Compound & Functional & Remark & Mass density [g/cm³] \\
\hline
a-Si$_{0.49}$Sr$_{0.42}$La$_{0.09}$O$_{1.535}$ & ML-r²SCAN+rVV10 & a learned potential made the glass & 3.85 \\
amorphous Al$_{85}$P$_{15}$ alloy & ML-r2SCAN meta-GGA & a learned potential made the glass & 3.30 \\
a-Si$_{0.84}$Mg$_{0.16}$O$_{x}$N$_{y}$ (N/(N+O) = 0.07) & ML-r²SCAN+rVV10 & a learned potential made the glass & 2.43 \\
a-Ga$_{0.65}$Hf$_{0.25}$Zn$_{0.1}$O$_{1.575}$ & ML-r²SCAN+rVV10 & a learned potential made the glass & 6.45 \\
amorphous Te54Ta19Ti17Al10 oxide & ML-r²SCAN+rVV10 & a learned potential made the glass & 5.53 \\
a-Y$_{0.37}$Zr$_{0.35}$Hf$_{0.28}$O$_{x}$N$_{y}$ (N/(N+O) = 0.64) & ML-r²SCAN+rVV10 & a learned potential made the glass & 6.57 \\
amorphous Si65Y18Ca17 oxynitride with 41% N & ML-r²SCAN+rVV10 & a learned potential made the glass & 3.31 \\
a-Si$_{0.76}$P$_{0.19}$Y$_{0.05}$O$_{2.07}$ & ML-r²SCAN+rVV10 & a learned potential made the glass & 2.40 \\
a-Hf$_{0.94}$Al$_{0.04}$La$_{0.02}$O$_{1.97}$ & ML-r²SCAN+rVV10 & a learned potential made the glass & 9.26 \\
a-Lu$_{0.46}$Zr$_{0.42}$Si$_{0.12}$O$_{1.77}$ & ML-r²SCAN+rVV10 & a learned potential made the glass & 6.86 \\
amorphous Hf61Sc28La11 oxide & ML-r²SCAN+rVV10 & a learned potential made the glass & 7.72 \\
amorphous Zr62Nb26B12 oxide & ML-r²SCAN+rVV10 & a learned potential made the glass & 4.98 \\
a-Zn$_{0.58}$Ge$_{0.23}$W$_{0.15}$In$_{0.04}$O$_{1.55}$ & ML-r²SCAN+rVV10 & a learned potential made the glass & 5.64 \\
amorphous Nb46In41Ge13 oxide & ML-r²SCAN+rVV10 & a learned potential made the glass & 5.40 \\
amorphous Fe55Zr11Al18Cu16 & ML-r2SCAN meta-GGA & a learned potential made the glass & 6.80 \\
amorphous B46La44Ti10 oxide & ML-r²SCAN+rVV10 & a learned potential made the glass & 4.72 \\
a-As$_{14}$Ge$_{29}$Se$_{53}$Si$_{4}$ & ML-r²SCAN+rVV10 & a learned potential made the glass & 4.37 \\
amorphous B$_{23}$Ta$_{29}$Ti$_{48}$ alloy & ML-r2SCAN meta-GGA & a learned potential made the glass & 8.65 \\
a-Nb$_{0.94}$Zr$_{0.06}$O$_{2.47}$ & ML-r²SCAN+rVV10 & a learned potential made the glass & 4.20 \\
a-Hf$_{0.52}$Al$_{0.23}$Si$_{0.18}$Zr$_{0.07}$O$_{1.885}$ & ML-r²SCAN+rVV10 & a learned potential made the glass & 6.68 \\
amorphous Co$_{30}$Fe$_{48}$Ga$_{9}$Ta$_{13}$ alloy & ML-r2SCAN meta-GGA & a learned potential made the glass & 9.81 \\
amorphous Nb73Ca27 oxynitride with 37% N & ML-r²SCAN+rVV10 & a learned potential made the glass & 4.57 \\
a-As$_{26}$Sb$_{23}$Se$_{51}$ & ML-r²SCAN+rVV10 & a learned potential made the glass & 4.93 \\
a-As$_{41}$Ge$_{25}$S$_{34}$ & ML-r²SCAN+rVV10 & a learned potential made the glass & 3.90 \\